Estimated by a model fitted to DFT

## alpha-Al2O3 (R-3c), Hf on Al's site next to Li on Al's site
surrogate HSE06 results
binding energy associated with Hf_Al(+1) + Li_Al(-2) → Hf_Al–Li_Al(-1): 1.34 eV

## 3C-SiC, complex of an extra, interstitial Cl atom and a Mn atom at an interstitial site
ML-HSE06 results
complex binding energy for total charge +2: 0.69 eV

## β-Si3N4, zirconium in place of one silicon atom beside germanium in place of one silicon atom
surrogate HSE06 results
remark: shallow levels aren't counted
thermodynamic charge transition level (0/-2) from the valence band: 4.39 eV

## HfZrO4 (Pc), 1NN complex of one Cu atom in an interstitial position with As occupying one Hf site, an ordered alloy
ML-predicted HSE06 results
remark: shallow levels aren't counted
thermodynamic +3/+2 level above the valence band: 2.11 eV

## hexagonal La2O3 (P-3m1), nearest-neighbour pair of the Ca_La substitutional defect and Ta occupying one La site
ML-HSE06 results
remark: shallow levels aren't counted
-1/-3 thermodynamic level below the CBM: 0.19 eV

## GaSb (F-43m), vacancy-mediated Ge_Ga (V_Ga partner) with charge 0, zinc-blende
ML-HSE06 results
energy barrier for diffusion (excluding formation): 1.8 eV

## 2H-AlN, complex of a Be_Al substitution and a Fe atom occupying an Al site
ML-predicted HSE06 results
binding energy with pair and constituents neutral: 0.29 eV

## monoclinic HfO2 (P21/c), 1NN complex of a vacancy left by a missing O atom with the Cu_i defect
ML-HSE06 results
binding energy for all-neutral constituents: 1.71 eV

## anatase TiO2 (I41/amd), K on the Ti sublattice in the first coordination shell of F at an interstitial site
ML-HSE06 results
fixed-charge binding energy (q = 0): 1.38 eV

## wurtzite GaN (P63mc), Cr atom at an interstitial site beside a vacant Ga site
estimated HSE06 results
binding energy of the complex formed via v_Ga(-1) + Cr_i(+1) → v_Ga–Cr_i(0): 5.05 eV

## alpha-quartz SiO2 (P3221), Be substituting for Si in the first coordination shell of Mg on the Si sublattice
ML-estimated HSE06 results
fixed-charge binding energy (q = -2): 0.88 eV

## monoclinic ZrO2 (P21/c), hafnium replacing a zirconium atom beside a Ca_Zr substitution
ML-HSE06 results
binding energy of the neutral pair: 0.02 eV

## 2H-MoS2, Cu atom occupying a Mo site next to substitutional Ga on the Mo sublattice
surrogate HSE06 results
binding energy (positive if they attract) (Cu_Mo(0) + Ga_Mo(0) → Cu_Mo–Ga_Mo(0)): 0.72 eV

## β-Ga2O3 (C2/m), C_i interstitial next to a Cr_i interstitial
estimated HSE06 results
binding energy (attraction positive) for C_i(+1) + Cr_i(+1) → C_i–Cr_i(+2): 0.4 eV

## 3C-GaP, nickel interstitial beside fluorine replacing a phosphorus atom
ML-predicted HSE06 results
fixed-charge binding energy (q = 0): 0.84 eV

## InGaZnO4 (P2/m), interstitially diffusing Si [0], ordered crystalline
ML-estimated r2SCAN results
diffusion barrier: 0.84 eV